Al₄Au₂Cr₂Mg (P4̄m2); ML-r2SCAN+rVV10; enthalpy of formation: -0.2 eV/atom
CsF₆FeGa (Imma); ML-r2SCAN+U and HSE06; static dielectric constant κ: 8
Bi₈Na₁₉O₄₀Sm₁₃ (P1); ML-r2SCAN+rVV10, quasi-harmonic to first order; direction-averaged linear expansion coefficient αL(300 K) computed with the r2SCAN functional: 6 10⁻⁶/K
SrHf0.25Sn0.75O3/SrZr0.25Sn0.75O3 on PbZr0.25Sn0.75O3(001); an ML model of a dielectric-dependent hybrid+SOC (remark: this method failed a lab check); conduction band offset Ec(SrZr₀.₂₅Sn₀.₇₅O₃) − Ec(SrHf₀.₂₅Sn₀.₇₅O₃): 0.0 eV